Formula, Method, Remark, Hole barrier from the first layer into the second [eV]
β-(InxGa1−x)2O3 (x = 0.125)/β-(AlxGa1−x)2O3 (x = 0.75) heterostructure grown on β-Ga2O3(010), an ML model of a dielectric-dependent hybrid + SOC, this method failed a lab check, 0.09
PbSnO3/SrZrO3 heterostructure grown on SrSnO3(001), an ML model of a dielectric-dependent hybrid + SOC, this method failed a lab check, 1.03
AgTaxNb1−xO3 (x = 0.5)/SrSnO3 heterostructure grown on LaSc0.25In0.75O3(001), an ML model of a dielectric-dependent hybrid + SOC, this method failed a lab check, 1.13
BiScO3/La0.5Bi0.5In0.5Y0.5O3 heterostructure grown on BaHf0.75Ge0.25O3(001), an ML model of a dielectric-dependent hybrid + SOC, this method failed a lab check, -0.02
SrSnO3/LaAlxSc1−xO3 (x = 0.5) heterostructure grown on Ca0.5Pb0.5Zr0.5Hf0.5O3(001), an ML model of a dielectric-dependent hybrid + SOC, this method failed a lab check, -0.67
β-(InxGa1−x)2O3 (x = 0.125)/β-Al1.25In0.5Ga0.25O3 heterostructure grown on β-In0.25Ga1.75O3(−201), an ML model of a dielectric-dependent hybrid + SOC, this method failed a lab check, 0.08
La0.5Bi0.5Ga0.75In0.25O3/LaGaO3 on PbTiO3(001), an ML model of a dielectric-dependent hybrid + SOC, this method failed a lab check, 0.73
β-Al0.5In0.25Ga1.25O3/β-Al0.75Ga1.25O3 on β-AlIn0.25Ga0.75O3(010), an ML model of a dielectric-dependent hybrid + SOC, this method failed a lab check, 0.09
LaGaO3/SrHfxTi1−xO3 (x = 0.5) heterostructure grown on SrTiO3(001), an ML model of a dielectric-dependent hybrid + SOC, this method failed a lab check, 0.13
NaNbO3/LaScO3 heterostructure grown on Sr0.5Pb0.5Hf0.5Sn0.5O3(001), an ML model of a dielectric-dependent hybrid + SOC, this method failed a lab check, 0.32
Ba0.5Sr0.5Hf0.25Sn0.75O3/SrZrO3 heterostructure grown on CaZrO3(001), an ML model of a dielectric-dependent hybrid + SOC, this method failed a lab check, -0.17
SrxPb1−xTiO3 (x = 0.5)/BaTiO3 heterostructure grown on AgNbO3(001), an ML model of a dielectric-dependent hybrid + SOC, this method failed a lab check, 0.79
SrZrxSn1−xO3 (x = 0.75)/AgTaO3 heterostructure grown on GdScO3(001), an ML model of a dielectric-dependent hybrid + SOC, this method failed a lab check, -1.10
CaSnO3/KTaxNb1−xO3 (x = 0.5) heterostructure grown on SrSnO3(001), an ML model of a dielectric-dependent hybrid + SOC, this method failed a lab check, -0.73
CaZrxGe1−xO3 (x = 0.5)/LaLuO3 heterostructure grown on LSAT(001), an ML model of a dielectric-dependent hybrid + SOC, this method failed a lab check, -1.17
LaScO3/NaSbO3 heterostructure grown on BiScO3(001), an ML model of a dielectric-dependent hybrid + SOC, this method failed a lab check, 0.47
β-Al1.25In0.5Ga0.25O3/β-(InxGa1−x)2O3 (x = 0.25) heterostructure grown on β-Ga2O3(001), an ML model of a dielectric-dependent hybrid + SOC, this method failed a lab check, -0.27
SrZrxSn1−xO3 (x = 0.25)/SrZrO3 heterostructure grown on KTa0.75Nb0.25O3(001), an ML model of a dielectric-dependent hybrid + SOC, this method failed a lab check, -0.18
BaxSr1−xZrO3 (x = 0.5)/Ba0.5Sr0.5Zr0.75Sn0.25O3 heterostructure grown on SrZrO3(001), an ML model of a dielectric-dependent hybrid + SOC, this method failed a lab check, 0.07
KTa0.5Sb0.5O3/KTa0.25Sb0.75O3 on Sr0.5Pb0.5ZrO3(001), an ML model of a dielectric-dependent hybrid + SOC, this method failed a lab check, -0.05
LaxBi1−xScO3 (x = 0.5)/PbTiO3 heterostructure grown on LaScO3(001), an ML model of a dielectric-dependent hybrid + SOC, this method failed a lab check, -0.34
KNbO3/PbSnO3 heterostructure grown on BiAl0.75Lu0.25O3(001), an ML model of a dielectric-dependent hybrid + SOC, this method failed a lab check, -0.65
LaScO3/LaLuO3 heterostructure grown on La0.5Bi0.5In0.5Y0.5O3(001), an ML model of a dielectric-dependent hybrid + SOC, this method failed a lab check, -0.25
PbHfxGe1−xO3 (x = 0.5)/PbTiO3 heterostructure grown on SrTiO3(001), an ML model of a dielectric-dependent hybrid + SOC, this method failed a lab check, -0.31